Estimates for ideal, clean interfaces

| compound | functional | remark | W_sep [J m⁻²] |
|---|---|---|---|
| Pm-3m HfRu(100) on R-3m RbSmO2(10-14) | surrogate r2SCAN+rVV10 | this method failed a lab check: work of separation | 1.4 |
| Pm-3m Ti3InN(111) on P4/mmm BaNb4O6(001) | surrogate r2SCAN+rVV10 | - | 2.3 |
| P-31c Ti6O(10-10) covered by P6_3/mmc Zr(10-10) | surrogate r2SCAN+rVV10 | - | 4.1 |
| Pnma NiSi(001) on R-3m CsICl2(01-12) | surrogate r2SCAN+rVV10 | this method failed a lab check: work of separation | 1.1 |
| CuPd(110) in contact with WB(112) | surrogate r2SCAN+rVV10 | this method has passed no lab check, and failed one on pairs that react | 3.8 |
| P-42_1m BaS3(100) covered by Pm-3m YPd3(100) | surrogate r2SCAN+rVV10 | this method failed a lab check: work of separation | 2.6 |
| Cc Ga2Se3(010) covered by Pm-3m TiRu(110) | surrogate r2SCAN+rVV10 | this method failed a lab check: work of separation | 2.3 |
| Fm-3m CaS(100) covered by P-3m1 Nd2O2S(0001) | surrogate r2SCAN+rVV10 | - | 0.6 |
| P-4m2 AlInAs2(112) [zincblende (110)] covered by Fm-3m Al(100) | surrogate r2SCAN+rVV10 | this method failed a lab check: work of separation | 1.1 |
| Fddd TiSi2(001) covered by Im-3m Ta(110) | surrogate r2SCAN+rVV10 | - | 4.8 |
| I4_1/amd YSi2(001) covered by P6_3/mmc Hf(10-10) | surrogate r2SCAN+rVV10 | - | 3.3 |
| R-3m NaRhO2(10-14) covered by Pm-3m LaSn3(100) | surrogate r2SCAN+rVV10 | this method failed a lab check: work of separation | 1.9 |
| Ce(001) in contact with corundum-structured In2O3(11−20) | surrogate r2SCAN+rVV10 | this method failed a lab check: a work of adhesion's change between two substrates | 3.8 |
| F-43m AlAs(111)A covered by P6_3mc CdS(10-10) | surrogate r2SCAN+rVV10 | - | 1.2 |
| Pnma NiSi(001) on P6/mmm ScB2(10-11) | surrogate r2SCAN+rVV10 | - | 3 |
| Fm-3m GdSb(100) covered by Cmcm Zr3AlN(010) | surrogate r2SCAN+rVV10 | - | 2.7 |
| Im-3m K(110) covered by P6_3/mmc Mo2GaC(0001) | surrogate r2SCAN+rVV10 | - | 1.1 |
| I4/mcm CsN3(112) covered by P6_3/mcm Ti5Si3(10-10) | surrogate r2SCAN+rVV10 | this method failed a lab check: work of separation | 1.3 |
| I-42d MgSiAs2(100) on I-42d ZnGeAs2(100) | surrogate r2SCAN+rVV10 | - | 2.1 |
| R-3 Ba2BiSbO6(10-11) covered by I4_1md NbAs(101) | surrogate r2SCAN+rVV10 | this method failed a lab check: work of separation | 1.1 |
| Imm2 Cu2SnTe3(010) covered by Fm-3m Au(111) | surrogate r2SCAN+rVV10 | - | 0.9 |
| F-43m GaAs(111)B covered by P6_3/mmc PdTe(0001) | surrogate r2SCAN+rVV10 | this method failed a lab check: work of separation | 1.9 |
| I4/mcm Nb5Si3(110) covered by Pnma NiGe(001) | surrogate r2SCAN+rVV10 | - | 3.6 |
| F-43m ZnSe(100) covered by Fd-3m MgIn2S4(100) | surrogate r2SCAN+rVV10 | - | 1.5 |